A fitted model's guesses:

| Formula | Space group | System | Functional | Remark | Result |
|---|---|---|---|---|---|
| Ra4Ta3O10 | I4/mmm | - | ML-DFT (r2SCAN) | - | interband ε2 (1.5 eV) 0.97 |
| Sr₄AlSn₅O₁₆ | Cm, no. 8 | point defect V_O, in the growth environment that most promotes this defect | ML-r2SCAN with HSE06 band edges | further charges may be stable | formation energy with Fermi level at valence band top (charge 0) 0.59 eV |
| Ba₆CaSn₂Au₃S₁₂ | Fmm2, no. 42 | - | ML-DFT (r2SCAN) | - | vibrational free energy (298 K) -39 meV/atom |
| ZnSeO₃ | P2₁/c, no. 14 | - | ML-DFT (r2SCAN) | - | predicted least direct gap slope with log volume -0.07 eV |
| Ba₄YAl₅Si | P6̄m2, no. 187 | - | ML-DFT (r2SCAN) | - | bulk over shear modulus 1.55 |
| ZrTi₂O₅ | C2/c, no. 15 | - | ML-r2SCAN+U and HSE06 | - | strongest infrared line's intensity 1500 km/mol |
| Pb₄HfTi₃O₁₂ | I4mm, no. 107 | at 300 kelvin | ML-DFT (r2SCAN) | - | lattice thermal diffusivity 0.95 mm²/s |
| CuPdPtGa | Pmmm | - | ML-DFT (r2SCAN) | - | elastic constant (C44) 90.3 GPa |
| V₃Ir₇Pt₁₄S₃₂ | P4/mmm, no. 123 | - | ML-DFT (r2SCAN) | - | mean interband ε2 from 800 to 2500 nm 9.8 |
| La₃Fe₂RhO₉ | P3̄m1, no. 164 | - | ML-r2SCAN+U | - | distance to the next conduction band of its spin 0.01 eV |
| Na₂GeNpTe₄ | P2/m, no. 10 | - | ML-r2SCAN+rVV10 shifted to the HSE06 gap | - | refractive index at 589 nm 3.37 |
| SiAu6Ti | Amm2 | - | ML-DFT (r2SCAN) | - | interband ε2 (0.75 eV) 53 |
| Mg₂SnMnO₄ | P6₃mc, no. 186 | - | ML-r2SCAN+U | - | electron mass (in the ab plane) 0.42 m_e |
| LiVF6 | C2/m | - | ML-r2SCAN + spin-orbit coupling | - | valence spin splitting 0.00 meV |
| SrMg₄Ir₅ | P4/mmm, no. 123 | - | ML-DFT (r2SCAN) | - | interband ε2 (1.25 eV) 13.6 |
| Li₅BeF₇ | P1̄, no. 2 | at 300 kelvin | ML-DFT (r2SCAN) | - | median free path (heat carriers) 16.0 nm |